Estimates for ideal, clean interfaces

ML-predicted r2SCAN+rVV10 run on P63/mmc Ti2AlN(0001) on I4/mcm Pt3Ge(101) finished: separation work = 5.1 J m⁻²
ML-predicted r2SCAN+rVV10 run on orthorhombic PbZrO3(001) on a cubic GeTe(100) substrate finished: separation work = 0.8 J m⁻²
ML-predicted r2SCAN+rVV10 run on 2H-AgAlO2(10-10) on a cubic ScF3(110) substrate finished: separation work = 0.7 J m⁻²
ML-predicted r2SCAN+rVV10 run on tetragonal CoPt(001) on a hexagonal Hf(10-10) substrate finished: separation work = 5.3 J m⁻²
ML-predicted r2SCAN+rVV10 run on hexagonal Mg(0001) on a hexagonal Li3P(10-10) substrate (remark: this method failed a lab check: work of separation) finished: separation work = 0.5 J m⁻²
ML-predicted r2SCAN+rVV10 run on Pm-3m SmRh(110) on Im-3m Nb(110) finished: separation work = 3.4 J m⁻²
ML-predicted r2SCAN+rVV10 run on cubic La(100) on a tetragonal ZnGeP2(100) substrate (remark: this method failed a lab check: work of separation) finished: separation work = 3.3 J m⁻²
ML-predicted r2SCAN+rVV10 run on cubic BaSnO3(100) on a rhombohedral KTbS2(10-14) substrate finished: separation work = 1.8 J m⁻²
ML-predicted r2SCAN+rVV10 run on Al(001)/Y2Si2O7(110) (remark: this method failed a lab check: a work of adhesion's change between two substrates) finished: ideal work of separation (W_sep) = 0.9 J m⁻²
ML-predicted r2SCAN+rVV10 run on cubic LaMg2(111) on a fcc Pd(100) substrate finished: separation work = 4.1 J m⁻²
ML-predicted r2SCAN+rVV10 run on P-43m Cu3NbS4(110) on P21/c LaTaO4(100) finished: separation work = 0.8 J m⁻²
ML-predicted r2SCAN+rVV10 run on Nb(110)/V-terminated SrVO3(001) (remark: this method has passed no lab check, and failed one on pairs that react) finished: ideal work of separation (W_sep) = 3.5 J m⁻²
ML-predicted r2SCAN+rVV10 run on hexagonal NiSb(0001) on a trigonal Er2O2Se(0001) substrate (remark: this method failed a lab check: work of separation) finished: separation work = 2.3 J m⁻²
ML-predicted r2SCAN+rVV10 run on hexagonal GaN(11-20) on a Ruddlesden-Popper Ca3Ti2O7(100) substrate finished: separation work = 2.3 J m⁻²
ML-predicted r2SCAN+rVV10 run on cubic PtP2(100) on a cubic PbTiO3(110) substrate finished: separation work = 1.4 J m⁻²
ML-predicted r2SCAN+rVV10 run on Cu3Au(111) on Al-ended AlB2(0001) (aluminium diboride structure) (remark: this method has passed no lab check, and failed one on pairs that react) finished: ideal work of separation (W_sep) = 3.1 J m⁻²
ML-predicted r2SCAN+rVV10 run on tetragonal CuMnAs(100) on a bcc Cs(100) substrate finished: separation work = 0.7 J m⁻²
ML-predicted r2SCAN+rVV10 run on A15 Nb3Te(111) on a trigonal IrGe4(0001) substrate finished: separation work = 3.7 J m⁻²
ML-predicted r2SCAN+rVV10 run on tetragonal Y2BiO2(001) on a B2 TbMg(110) substrate finished: separation work = 2 J m⁻²
ML-predicted r2SCAN+rVV10 run on monoclinic Ir4Si5(001) on an orthorhombic MgTe2O5(010) substrate (remark: this method failed a lab check: work of separation) finished: separation work = 2.1 J m⁻²
ML-predicted r2SCAN+rVV10 run on C49 ZrSi2(021) on a delafossite PtCoO2(0001) substrate finished: separation work = 5.9 J m⁻²
ML-predicted r2SCAN+rVV10 run on hexagonal Ho(0001) on a tetragonal TiH2(101) substrate finished: separation work = 2.4 J m⁻²
ML-predicted r2SCAN+rVV10 run on fcc Al(111) on an orthorhombic Ba2ZnSb2(010) substrate (remark: this method failed a lab check: work of separation) finished: separation work = 0.8 J m⁻²
ML-predicted r2SCAN+rVV10 run on fcc Al(110) on a fcc Ag(110) substrate finished: separation work = 2.3 J m⁻²